Estimated by a model fitted to DFT

Calculations on the Au(111) [Fm-3m]/CaMg₂As₂(10-11) [P-3m1] interface with ML-estimated r2SCAN+rVV10 (remark: this method failed a lab check: work of separation) yield a work of separation W_sep of 1.2 J/m².

Calculations on the NbSi₂(0001) [P6₂22]/B₆O(0001) [R-3m] interface with ML-estimated r2SCAN+rVV10 (remark: this method failed a lab check: work of separation) yield a work of separation W_sep of 3.3 J/m².

With ML-estimated r2SCAN+rVV10, we obtain for the GaN(111)A [F-43m]/ScCl₃(0001) [R-3] interface a work of separation W_sep of 1.4 J/m².

With ML-estimated r2SCAN+rVV10, we obtain for the NbIr₃(110) [Pm-3m]/CuGaS₂(101) [I-42d] interface (remark: this method failed a lab check: work of separation) a work of separation W_sep of 2.4 J/m².

Calculations on P-3m1 Ta2C(01-11) on Pnnm RuSb2(110) with ML-estimated r2SCAN+rVV10 (remark: this method failed a lab check: work of separation) yield a work of separation W_sep of 2.1 J/m².

With ML-estimated r2SCAN+rVV10, we obtain for the Ti₂AlN(10-10) [P6₃/mmc]/CaMoO₄(101) [I4₁/a] interface (remark: this method failed a lab check: work of separation) a work of separation W_sep of 1 J/m².

With ML-estimated r2SCAN+rVV10, we obtain for the WB₂(0001) [P6₃/mmc]/Cu₂O(111) [Pn-3m] interface (remark: this method failed a lab check: work of separation) a work of separation W_sep of 3.8 J/m².

Calculations on the Au(111) [Fm-3m]/AgScSe₂(10-10) [P-3m1] interface with ML-estimated r2SCAN+rVV10 (remark: this method failed a lab check: work of separation) yield a work of separation W_sep of 1.1 J/m².

With ML-estimated r2SCAN+rVV10, we obtain for the CuTe(001) [Pmmn]/NiSb₂(010) [Pnnm] interface a work of separation W_sep of 0.4 J/m².

Calculations on Fd-3m Bi2Ru2O7(110) on P21/m Nb2Se3(10-1) with ML-estimated r2SCAN+rVV10 yield a work of separation W_sep of 1.3 J/m².

Calculations on C2/m NbAs2(10-1) on P4/mmm CuAu(110) with ML-estimated r2SCAN+rVV10 yield a work of separation W_sep of 1.8 J/m².

Calculations on the ZrPtGe(001) [Pnma]/PdSi(101) [Pnma] interface with ML-estimated r2SCAN+rVV10 yield a work of separation W_sep of 3 J/m².